Surrogate-model predictions

* ZrOS(100) with a TiAl3(001) overlayer: ML-estimated r²SCAN+rVV10 (remark: this method failed a lab check: work of separation) work of separation 2 J m⁻²
* Pbcn AlTaO4(010) on F-43m InAs(110): ML-estimated r²SCAN+rVV10 work of separation 0.4 J m⁻²